Machine-learning estimates, not calculations

1. Ta₂AlC(0001) (P6₃/mmc)/Hf₃Ge₂(100) (P4/mbm): estimated r2SCAN+rVV10 work of separation 4.01 J/m²
2. ruthenium(0001) (P6₃/mmc)/Sr₃Sn₂O₇(100) (Cmcm): estimated r2SCAN+rVV10 (remark: this method failed a lab check: work of separation) work of separation 1.01 J/m²
3. Pd₁₆S₇(110) (I4̄3m)/Nb₃B₂(110) (P4/mbm): estimated r2SCAN+rVV10 work of separation 4.25 J/m²
4. P4/mmm TiAl(001) on P63/mcm Mn5Ge3(10-10): estimated r2SCAN+rVV10 work of separation 3.83 J/m²
5. Pm-3m YZn(110) on Fm-3m SrF2(111): estimated r2SCAN+rVV10 (remark: this method failed a lab check: work of separation) work of separation 0.83 J/m²
6. Pm-3n Nb3Sn(110) on F-43m HfPdSn(110): estimated r2SCAN+rVV10 (remark: this method failed a lab check: work of separation) work of separation 3.8 J/m²
7. ZrRu(110) (Pm3̄m)/nickel nitride (0001) (P6₃22): estimated r2SCAN+rVV10 work of separation 4.61 J/m²
8. Ni₃Sn₄(100) (C2/m)/SrSn(111) (Cmcm): estimated r2SCAN+rVV10 work of separation 1.94 J/m²
9. molybdenum(100) (Im3̄m)/barium tungstate (001) (I4₁/a): estimated r2SCAN+rVV10 (remark: this method failed a lab check: work of separation) work of separation 1.59 J/m²
10. strontium(111)/thortveitite-structured yttrium disilicate (111): estimated r2SCAN+rVV10 (remark: this method failed a lab check: a work of adhesion's change between two substrates) work of separation 0.94 J/m²
11. niobium-tin(100) (Pm3̄n)/NdPt₂(110) (Fd3̄m): estimated r2SCAN+rVV10 work of separation 3.55 J/m²
12. PrCd(110) (Pm3̄m)/tantalum nitride (101̄0) (P6̄m2): estimated r2SCAN+rVV10 work of separation 2.22 J/m²
13. bismuth scandate (010) (Cc)/strontium hafnate (001) (Pnma): estimated r2SCAN+rVV10 work of separation 2.25 J/m²
14. barium germanate (001) (P2₁2₁2₁)/InPS₄(100) (I4̄): estimated r2SCAN+rVV10 work of separation 0.3 J/m²
15. tungsten diboride (101̄2) (P6₃/mmc)/nickel monoboride (010) (Cmcm): estimated r2SCAN+rVV10 work of separation 3.65 J/m²
16. tantalum monoboride (111) (Cmcm)/RuGa₂(010) (Fddd): estimated r2SCAN+rVV10 (remark: this method failed a lab check: work of separation) work of separation 3.44 J/m²
17. hafnium dihydride (112) (I4/mmm)/titanium trialuminide (001) (I4/mmm): estimated r2SCAN+rVV10 work of separation 2.44 J/m²
18. beryllium(0001) (P6₃/mmc)/Ag₃Sn(100) (Pmmn): estimated r2SCAN+rVV10 work of separation 1.92 J/m²
19. tantalum monoboride (111) (Cmcm)/strontium(0001) (P6₃/mmc): estimated r2SCAN+rVV10 work of separation 2.07 J/m²
20. dinickel silicide (001) (Pnma)/thorium disulfide (011) (Pnma): estimated r2SCAN+rVV10 (remark: this method failed a lab check: work of separation) work of separation 1.73 J/m²
21. TiRu(100) (Pm3̄m)/rhodium silicide (100) (P2₁3): estimated r2SCAN+rVV10 work of separation 4.01 J/m²
22. molybdenum(110) (Im3̄m)/tungsten diphosphide (010) (Cmc2₁): estimated r2SCAN+rVV10 work of separation 3.39 J/m²
23. Pm-3m VIr3(110) on P4/mmm NbIr(110): estimated r2SCAN+rVV10 work of separation 5.74 J/m²
24. Pnnm PtGe2(110) on P-3m1 CaMg2Bi2(0001): estimated r2SCAN+rVV10 (remark: this method failed a lab check: work of separation) work of separation 1.02 J/m²
25. tungsten(111) (Pm3̄n)/lanthanum oxyselenide (0001) (P3̄m1): estimated r2SCAN+rVV10 (remark: this method failed a lab check: work of separation) work of separation 2.8 J/m²
26. Bi₃Se₄(0001) (R3̄m)/tantalum disilicide (0001) (P6₄22): estimated r2SCAN+rVV10 work of separation 1.36 J/m²
27. P42/n Zr3Ge(100) on Pm-3n Mo3Si(100): estimated r2SCAN+rVV10 work of separation 4.07 J/m²
28. HoTl(110) (Pm3̄m)/gadolinium oxide (110) (Ia3̄): estimated r2SCAN+rVV10 (remark: this method failed a lab check: work of separation) work of separation 1.92 J/m²
29. Hf₃Te₂(001) (I4/mmm)/Cu₃Au(100) (Pm3̄m): estimated r2SCAN+rVV10 work of separation 1.21 J/m²
30. zirconium monogermanide (110) (Pnma)/LaNi₂(100) (Fd3̄m): estimated r2SCAN+rVV10 work of separation 2.72 J/m²
31. CoPt(001) (P4/mmm)/holmium(0001) (P6₃/mmc): estimated r2SCAN+rVV10 work of separation 4.66 J/m²
32. nickel monoboride (010) (Cmcm)/scandium arsenide (100) (Fm3̄m): estimated r2SCAN+rVV10 work of separation 1.55 J/m²